Machine-learning estimates, not calculations

ML-predicted r2SCAN+rVV10 gives a film of rhombohedral Ti8C5 (01-12) on cubic ScNiSb (100) (remark: this method failed a lab check: work of separation) a W_sep of 2.4 J m-2. ML-predicted r2SCAN+rVV10 gives a film of cubic boron nitride (110) on trigonal silica (10-10) a W_sep of 2.3 J m-2. ML-predicted r2SCAN+rVV10 predicts that a film of α-W (111) on cubic ZrRu (110) has a W_sep of 4.2 J m-2. ML-predicted r2SCAN+rVV10 predicts that a film of hexagonal BaAg5 (0001) on tetragonal manganese dioxide (101) (remark: this method failed a lab check: work of separation) has a W_sep of 2 J m-2. ML-predicted r2SCAN+rVV10 predicts that P42/mmc PtS(101) on Pnma TlF3(010) has a W_sep of 0.9 J m-2. ML-predicted r2SCAN+rVV10 gives a film of cubic BaMoO3 (100) on cubic HfRu (100) a W_sep of 3.7 J m-2. ML-predicted r2SCAN+rVV10 predicts that a film of tetragonal Hf2Ge (101) on cubic barium zirconate (100) (remark: this method failed a lab check: work of separation) has a W_sep of 1.7 J m-2. ML-predicted r2SCAN+rVV10 predicts that a film of tetragonal CuAu (110) on hexagonal Zr5Si3 (0001) has a W_sep of 3.2 J m-2. ML-predicted r2SCAN+rVV10 predicts that I-43d Bi4Si3O12(110) on Pnma YAlO3(100) has a W_sep of 1.4 J m-2. ML-predicted r2SCAN+rVV10 gives P4/mmm FePt(100) on Im-3m Nb(110) a W_sep of 5.2 J m-2. ML-predicted r2SCAN+rVV10 predicts that a film of orthorhombic scandium monogermanide (001) on rhombohedral LaCuO3 (10-14) has a W_sep of 3.8 J m-2. ML-predicted r2SCAN+rVV10 predicts that Pm-3n V3Ge(111) on P-6m2 WC(11-20) has a W_sep of 5.1 J m-2. ML-predicted r2SCAN+rVV10 predicts that a film of cubic Co2MnSi (110) on cubic BaNbO3 (100) has a W_sep of 2.1 J m-2. ML-predicted r2SCAN+rVV10 predicts that a film of hexagonal technetium (0001) on hexagonal Ti2AlC (0001) has a W_sep of 5.2 J m-2. ML-predicted r2SCAN+rVV10 predicts that a film of cubic potassium oxide (111) on rhombohedral gallium oxide (0001) has a W_sep of 1 J m-2. ML-predicted r2SCAN+rVV10 gives I4/mmm TaNi2(112) on I23 Bi12SiO20(100) (remark: this method failed a lab check: work of separation) a W_sep of 2.6 J m-2. ML-predicted r2SCAN+rVV10 gives Cmcm NiB(110) on Pnma Sr3GeO(100) (remark: this method failed a lab check: work of separation) a W_sep of 1.9 J m-2. ML-predicted r2SCAN+rVV10 gives a film of titanium disilicide (001) (Cmcm) on orthorhombic palladium monogermanide (101) a W_sep of 2.4 J m-2. ML-predicted r2SCAN+rVV10 predicts that a film of β-W (111) on hexagonal nickel antimonide (0001) has a W_sep of 5.4 J m-2. ML-predicted r2SCAN+rVV10 gives Pm-3m SmRh(110) on Fm-3m InTe(110) a W_sep of 1.8 J m-2. ML-predicted r2SCAN+rVV10 predicts that a film of cubic ruthenium aluminide (110) on cubic barium stannate (100) (remark: this method failed a lab check: work of separation) has a W_sep of 2.1 J m-2. ML-predicted r2SCAN+rVV10 gives Al(001) on Sc2O3(110) (bixbyite structure) (remark: this method failed a lab check: a work of adhesion's change between two substrates) a W_sep of 1.1 J m-2. ML-predicted r2SCAN+rVV10 gives a film of tetragonal Ti4O5 (001) on tetragonal tungsten monoboride (001) a W_sep of 3 J m-2. ML-predicted r2SCAN+rVV10 gives P-3m1 SiTe2(01-11) on I4/mmm Gd2BiO2(101) a W_sep of 0.9 J m-2. ML-predicted r2SCAN+rVV10 predicts that a film of rhombohedral Zr3O (10-11) on cubic Laves phase ZrW2 (100) has a W_sep of 4.5 J m-2. ML-predicted r2SCAN+rVV10 gives a film of hexagonal nickel antimonide (10-11) on hexagonal molybdenum disulfide (0001) (remark: this method failed a lab check: work of separation) a W_sep of 1 J m-2. ML-predicted r2SCAN+rVV10 predicts that a film of rhombohedral antimony (0001) on fcc copper (110) has a W_sep of 1.4 J m-2. ML-predicted r2SCAN+rVV10 gives a film of orthorhombic calcium titanate (010) on β-NaN3 (01-12) a W_sep of 0.7 J m-2. ML-predicted r2SCAN+rVV10 predicts that a film of hexagonal palladium monotelluride (10-10) on orthorhombic SrSn (010) has a W_sep of 1.1 J m-2. ML-predicted r2SCAN+rVV10 predicts that a film of β′-TaRu (101) on bcc niobium (110) has a W_sep of 4.7 J m-2. ML-predicted r2SCAN+rVV10 gives a film of cubic magnesium aluminate (110) on orthorhombic lanthanum indate (001) a W_sep of 2.5 J m-2. ML-predicted r2SCAN+rVV10 gives Fm-3m Pd(110) on Pm-3n Nb3Sn(110) a W_sep of 5.6 J m-2.